Estimated by a model fitted to DFT

Within estimated HSE06, Lu on Hf's site next to Sc on Hf's site in HfO2 in Pca21 (remark: shallow levels aren't counted) is found to have a transition level above valence band (+1/0) of 0.53 eV.
Migration of the Pt interstitial in CdTe (neutral) was studied in ML-HSE06, where its migration barrier equals 0.72 eV.
Within ML-HSE06, the Ge_{Ga}-Cu_{Ga} complex in GaAs (remark: shallow levels aren't counted) is found to have a transition level above valence band (0/-1) of 0.26 eV.
Within ML-HSE06, Ag on Zr's site next to W on Zr's site in monoclinic ZrO2 in P21/c is found to have a binding energy (positive if they attract) (Ag_Zr(-3) + W_Zr(+1) → Ag_Zr–W_Zr(-2)) of 0.89 eV.
The Sn_{Al}-K_{Al} complex in AlN was studied in surrogate HSE06, where its binding energy (positive if they attract) (K_Al(-2) + Sn_Al(-1) → K_Al–Sn_Al(-3)) equals -0.42 eV.
Within surrogate HSE06, the F_{i}-La_{Ga} complex in GaN (remark: shallow levels aren't counted) is found to have a transition level below conduction band (0/-1) of 2.4 eV.
The Zr_{Al}-Y_{Al} complex in corundum (Al2O3) was studied in surrogate HSE06, where its binding energy (positive if they attract) (between neutral defects) equals 0.36 eV.
Cd migration by the interstitial mechanism in Ga2O3 in C2/m (β-phase, charge +2) was studied in ML-estimated r2SCAN, where its migration barrier equals 0.6 eV.
Within ML-predicted HSE06, the Zr_{O}-S_{O} complex in ordered Hf0.5Zr0.5O2 in Pc, no. 7 (ordered mixed crystal) (remark: shallow levels aren't counted) is found to have a transition level above valence band (+2/+1) of 3.74 eV.
Within ML-predicted HSE06, Co on C's site next to P on C's site in C in Fd-3m is found to have a binding energy (positive if they attract) (Co_C(-1) + P_C(0) → Co_C–P_C(-1)) of 0.61 eV.
Within ML-HSE06, the Ti_{W}-C_{S} complex in tungstenite (WS2) in P63/mmc, no. 194 is found to have a binding energy (positive if they attract) (C_S(0) + Ti_W(0) → C_S–Ti_W(0)) of 0.3 eV.
Se on S's site next to Sn on Mo's site in 2H-MoS2 in P63/mmc was studied in ML-estimated HSE06, where its binding energy (positive if they attract) (Se_S(0) + Sn_Mo(0) → Se_S–Sn_Mo(0)) equals -0.07 eV.
B on In's site next to C on P's site in zinc-blende InP in F-43m was studied in ML-predicted HSE06 (remark: shallow levels aren't counted), where its transition level above valence band (+2/-1) equals 0.04 eV.
Within estimated HSE06, the I_{Si}-Ca_{C} complex in 4H-SiC (remark: shallow levels aren't counted) is found to have a transition level above valence band (+1/0) of 2.01 eV.
Within ML-HSE06, the Ni_{i}-Zr_{Al} complex in AlAs is found to have a binding energy (positive if they attract) (Zr_Al(+1) + Ni_i(+1) → Zr_Al–Ni_i(+2)) of -0.18 eV.
Pt migration by the interstitial mechanism in Si in Fd-3m (diamond-cubic, charge +1) was studied in ML-predicted r2SCAN, where its migration barrier equals 0.39 eV.